Approximate values from a learned model for known or invented materials (not calculations).

## antimony(0001) deposited on Ca-ended calcium zirconate (010)
ML-r²SCAN+rVV10 with HSE06 band edges results
electron barrier height: 3.28 eV

## NiRh2In2 [I4/mmm], (001) surface
ML-DFT (r2SCAN) results
specific surface energy: 1.28 J m⁻²

## gallium telluride monolayer contacted by cobalt disilicide (111)
ML-r²SCAN+rVV10 results
energy per unit area to separate the interface into unrelaxed slabs: 0.33 J m⁻²

## a-Te0.69Zn0.16Ge0.15O1.84
ML-DFT (r2SCAN) results
remark: a learned potential made the glass
static dielectric constant ε0: 17.5

## Ac4NiY2Te10 [No. 14]
ML-r²SCAN+U results
mh: 0.67 mₑ

## NbTaHf(110) surface [No. 107]
ML-DFT (r2SCAN) results
work function: 4.49 eV

## Ga2InLa3N6 [No. 9], N vacancy
ML-hybrid DFT (HSE06) results
remark: further charges may be stable
trap level Et − Ev (0/+): 2.34 eV

## copper antimony disulfide (100)/tantalum(V) nitride (001) heterojunction
ML-r²SCAN+rVV10 with HSE06 band edges results
valence band offset Ev(film) − Ev(substrate): 0.59 eV

## Cu0.48Zr0.4B0.12 metallic glass
ML-DFT (r2SCAN) results
remark: a learned potential made the glass
mass density (ρ): 7.28 g/cm3

## AgPt15Si8 [No. 119]
ML-DFT (r2SCAN) results
K0: 216 GPa

## K3WOS4H [No. 31]
ML-r²SCAN and r²SCAN+rVV10 results
high-frequency dielectric constant: 3.38

## BiLi4SiO6 [No. 5]
ML-DFT (r2SCAN) results
estimated energy band gap: 0.55 eV